Neural-network predictions for known or invented materials (not simulated directly):

| compound | method | remark | density (d) [g/cm^3] |
|---|---|---|---|
| a-Mg–Ca–O (28.5 at.% Mg, 21.5 at.% Ca and 50 at.% O) | ML-r2SCAN+rVV10 | a learned potential made the glass | 2.91 |
| a-Si–B–O–N (20.8 at.% Si, 17.7 at.% B, 47.9 at.% O and 13.5 at.% N) | ML-r2SCAN+rVV10 | a learned potential made the glass | 2.15 |
| a-Nb–Ta–Ge–O (16.5 at.% Nb, 7.1 at.% Ta, 5.9 at.% Ge and 70.6 at.% O) | ML-r2SCAN+rVV10 | a learned potential made the glass | 4.85 |
| a-Te–Ta–Ca–Al–O (26.89 at.% Te, 3.7 at.% Ta, 2.35 at.% Ca, 0.67 at.% Al and 66.39 at.% O) | ML-r2SCAN+rVV10 | a learned potential made the glass | 5.65 |
| a-Zr–Ta–Y–Si–O (16.1 at.% Zr, 7.6 at.% Ta, 4.6 at.% Y, 4.6 at.% Si and 67.2 at.% O) | ML-r2SCAN+rVV10 | a learned potential made the glass | 5.73 |
| a-Zr–Nb–Ge–O (15.3 at.% Zr, 8.3 at.% Nb, 8.3 at.% Ge and 68.1 at.% O) | ML-r2SCAN+rVV10 | a learned potential made the glass | 4.87 |
| amorphous W73Ta27 oxynitride with 31% N | ML-r2SCAN+rVV10 | a learned potential made the glass | 7.47 |
| a-Ti–Ga–Ge–Al–O (15.1 at.% Ti, 10.1 at.% Ga, 5.4 at.% Ge, 5.4 at.% Al and 64.1 at.% O) | ML-r2SCAN+rVV10 | a learned potential made the glass | 4.18 |
| a-Ti–Nb–Ge–La–O (12.8 at.% Ti, 7.9 at.% Nb, 7.2 at.% Ge, 4.9 at.% La and 67.2 at.% O) | ML-r2SCAN+rVV10 | a learned potential made the glass | 4.58 |
| amorphous Si81Co19 oxynitride with 64% N | ML-r2SCAN+rVV10 | a learned potential made the glass | 3.22 |
| a-GeTeS (atomic ratio Ge:Te:S = 23:57:20) | ML-r2SCAN+rVV10 | a learned potential made the glass | 4.81 |
| amorphous Ta61Ni39 | ML-DFT-r2SCAN | a learned potential made the glass | 14.61 |
| a-SbTeSe (atomic ratio Sb:Te:Se = 8:44:48) | ML-r2SCAN+rVV10 | a learned potential made the glass | 5.22 |
| a-Si–Hf–Zr–O (25.7 at.% Si, 5.3 at.% Hf, 2.3 at.% Zr and 66.7 at.% O) | ML-r2SCAN+rVV10 | a learned potential made the glass | 3.33 |
| amorphous Sb35As9Se56 | ML-r2SCAN+rVV10 | a learned potential made the glass | 5.13 |
| a-W–In–Ga–O (16.8 at.% W, 9.3 at.% In, 3.9 at.% Ga and 70.1 at.% O) | ML-r2SCAN+rVV10 | a learned potential made the glass | 5.97 |
| amorphous Al65Si35 oxynitride with 38% N | ML-r2SCAN+rVV10 | a learned potential made the glass | 3.00 |
| a-Si–Al–Ca–O (26.2 at.% Si, 6 at.% Al, 3.2 at.% Ca and 64.6 at.% O) | ML-r2SCAN+rVV10 | a learned potential made the glass | 2.40 |
| a-Mg–Hf–Si–O (34.5 at.% Mg, 6.3 at.% Hf, 4 at.% Si and 55.2 at.% O) | ML-r2SCAN+rVV10 | a learned potential made the glass | 4.25 |
| a-Bi–Zr–Ta–O (22.7 at.% Bi, 6.5 at.% Zr, 6.8 at.% Ta and 64 at.% O) | ML-r2SCAN+rVV10 | a learned potential made the glass | 7.99 |
| amorphous NiCoB alloy (atomic ratio Ni:Co:B = 33:32:35) | ML-DFT-r2SCAN | a learned potential made the glass | 7.89 |
| a-InTeSe (atomic ratio In:Te:Se = 22:6:72) | ML-r2SCAN+rVV10 | a learned potential made the glass | 5.09 |
| a-Sn–Ga–Al–Zn–O (17.4 at.% Sn, 14.4 at.% Ga, 3 at.% Al, 2.2 at.% Zn and 63 at.% O) | ML-r2SCAN+rVV10 | a learned potential made the glass | 5.91 |
| a-Hf–Sc–W–O–N (12.3 at.% Hf, 11.3 at.% Sc, 9.6 at.% W, 59.4 at.% O and 7.3 at.% N) | ML-r2SCAN+rVV10 | a learned potential made the glass | 6.93 |
| a-GeSbTeSe (atomic ratio Ge:Sb:Te:Se = 8:8:79:5) | ML-r2SCAN+rVV10 | a learned potential made the glass | 5.62 |
| a-B–Sr–Hf–O (31.1 at.% B, 7.4 at.% Sr, 2.5 at.% Hf and 59 at.% O) | ML-r2SCAN+rVV10 | a learned potential made the glass | 3.15 |
| amorphous NiFeSi alloy (atomic ratio Ni:Fe:Si = 77:14:9) | ML-DFT-r2SCAN | a learned potential made the glass | 8.39 |
| a-Al–Te–La–O (14.6 at.% Al, 13.4 at.% Te, 9.3 at.% La and 62.7 at.% O) | ML-r2SCAN+rVV10 | a learned potential made the glass | 5.00 |
| a-YTe (atomic ratio Y:Te = 27:73) | ML-r2SCAN+rVV10 | a learned potential made the glass | 5.48 |
| amorphous CoFeAl alloy (atomic ratio Co:Fe:Al = 48:32:20) | ML-DFT-r2SCAN | a learned potential made the glass | 7.24 |
| a-Al–Nb–O (28.7 at.% Al, 8.1 at.% Nb and 63.2 at.% O) | ML-r2SCAN+rVV10 | a learned potential made the glass | 3.71 |
| a-Ta–Si–Ti–O (17.6 at.% Ta, 9.7 at.% Si, 3 at.% Ti and 69.6 at.% O) | ML-r2SCAN+rVV10 | a learned potential made the glass | 5.53 |